* WC (10-10) [P-6m2]/SrTiO3 (110) [Pm-3m] interface: ML-r²SCAN+rVV10 interface dipole 1.31 eV
* Mg8RuIn2 (C2/m, No. 12): ML-r²SCAN interband ε2 (0.5 eV) 77
* In13Sn2B2As15S64 (P1, No. 1): ML-r²SCAN+rVV10 net magnetic moment 0.000 μB per atom
* Sc2GeSbTe2 (P63/mmc, No. 194): ML-r²SCAN absorption of a small sphere in water (400 to 700 nm) 12.7 μm²/μm³
* GdCo4Ag (F-43m, No. 216): ML-r²SCAN vibrational free energy (600 K) -177 meV/atom
* ThZn4Sn4Au4 (P3m1): ML-r²SCAN interband ε2 (0.75 eV) 60
* KNiTiP (P4/nmm, No. 129): ML-r²SCAN plasmonic quality −ε1/ε2 at 633 nm 0.02
* Na2Sr6MnIr (R3m, No. 160): ML-r²SCAN+rVV10 density 3.21 g/cm³
* Ca2InBiSb (P21/m, No. 11): ML-r²SCAN+rVV10 formation energy with spin-orbit coupling -0.79 eV/atom
* ErAl3Sb4 (P-43m): ML-r²SCAN+rVV10 and r²SCAN largest shear thickness coupling k2 0.3 %
* VZnSi2Ni2O9 (P21/c): ML-r²SCAN, of the electrons alone, at long wavelengths refractive index 2.03
* Ba2Na2AsP (Cc, No. 9): ML-HSE06 refractive index 2.73
* H16C14IBrO2 (R3, No. 146): ML-r²SCAN+rVV10 distance to the next valence band 0.024 eV
* Mg4TaCo5 (R-3m, No. 166): ML-r²SCAN lowest plasma frequency 1.81 eV
* Hf3Nb6C8 (P-31m, No. 162): ML-r²SCAN interband ε2 (0.75 eV) 45.4
* HfRu5Cu2 (Pbcm, No. 57): ML-r²SCAN net magnetic moment 0.000 μB per atom
* Na2ZnO4 (I41/a, No. 88): ML-r²SCAN + spin-orbit coupling valence spin splitting coefficient α 0.0000 eV Å
* ZrTaCo2 (P4/mmm, No. 123): ML-r²SCAN net magnetic moment 0.679 μB per atom
* MgZnS2 (P3m1, No. 156): ML-r²SCAN shifted to the HSE06 gap birefringence at long wavelengths 0.0185
* Sr8ZnN2 (C2/m, No. 12): ML-r²SCAN+rVV10 resistivity times mean free path along best axis 39.5 ×10⁻¹⁶ Ω m²
* OsPdBi2 (P-3m1, No. 164): ML-r²SCAN interband ε2 (0.5 eV) 62
* Nb3VC2P2 (P3m1, No. 156): ML-r²SCAN unscreened plasma energy of free electrons 4.59 eV
* NiMo2O7 (C2, No. 5): ML-r²SCAN+U shifted to the HSE06 gap Abbe number 18.0
* LaAl2Zn3As5 (P21/c, No. 14): ML-r²SCAN Young's modulus 94 GPa